Formula	Symmetry	System	Functional	Remark	Result
Rb4BeO3	P-1	-	ML-r2SCAN meta-GGA	without LO-TO splitting	ω_max(Γ) 951 1/cm
monolayer TiS₃ supported on Os(10-10)	-	-	ML-r2SCAN+rVV10	-	ideal work of separation (unrelaxed) 4.13 J/m^2
monolayer BiOBr on Cu(110)	-	-	ML-r2SCAN+rVV10 with HSE06 band edges	this method failed a lab check	n-type SBH -0.58 eV
ordered Ga₀.₅Al₀.₅N	P3m1	C(N) defect	ML-r2SCAN with HSE06 band edges	further charges may be stable	transition level ε(0/-) measured from the VBM 1.31 eV